Surrogate-model predictions

- CuGaS$_{2}$(101) grown on AgGaS$_{2}$(110): estimated r²SCAN+rVV10 work per unit area to separate the interface into two free surfaces 0.5 J/m^2